compound & symmetry & functional & phonon free energy F_ph(100 K) [meV atom⁻¹] \\
\hline
Sc3B5Bi & P-6m2, hexagonal & ML-r2SCAN meta-GGA & 76.5 \\
K2Er2O(BO3)2 & P2_1/c, monoclinic & ML-r2SCAN meta-GGA & 78.7 \\
Ca3Fe2Ge3O12 garnet & - & ML-r2SCAN meta-GGA & 69.3 \\
ScAsS4 & P-1, triclinic & ML-r²SCAN+rVV10 & 39.9 \\
ZnHgS2 & P4_2/mnm, tetragonal & ML-r²SCAN+rVV10 & 25.3 \\
Sb2IO2F & P1, triclinic & ML-r²SCAN+rVV10 & 37.4 \\
KBaBr3 & P6_3/mmc, hexagonal & ML-r²SCAN+rVV10 & 3.3 \\
LiYb2Cl5 & C2/c, monoclinic & ML-r2SCAN meta-GGA & 22.0 \\